crystal, functional, remark, average coordination number of the cations
a-Hf18.7Al15.8Ti1.4O64, ML-r²SCAN+rVV10, a learned potential made the glass, 5.6
a-Ge16.2Ti14.6Al3O66.2, ML-r²SCAN+rVV10, a learned potential made the glass, 4.7
a-Zr25.2Mg8Y3.3O63.4, ML-r²SCAN+rVV10, a learned potential made the glass, 6.1
a-Ga22.6Sn10.4Zr4.1O62.9, ML-r²SCAN+rVV10, a learned potential made the glass, 5.2
amorphous Hf85Si15 oxynitride with 36% N, ML-r²SCAN+rVV10, a learned potential made the glass, 5.8
a-Hf18.5Ta7.9Al6.6O66.9, ML-r²SCAN+rVV10, a learned potential made the glass, 5.9
a-Nb18.5Si7.6Ti4.2O69.7, ML-r²SCAN+rVV10, a learned potential made the glass, 5.1
amorphous Ga92Y8 oxide, ML-r²SCAN+rVV10, a learned potential made the glass, 4.7
amorphous Si45B26La16C13 oxynitride with 18% N, ML-r²SCAN+rVV10, a learned potential made the glass, 4.2
"boron phosphorus oxynitride glass (P/(B+P) = 0.33, N/(N+O) = 0.95)", ML-r²SCAN+rVV10, a learned potential made the glass, 3.5
amorphous Hf38Si26Nb20Mg16 oxide, ML-r²SCAN+rVV10, a learned potential made the glass, 5.3
amorphous Hf56La37Mg7 oxide, ML-r²SCAN+rVV10, a learned potential made the glass, 6.4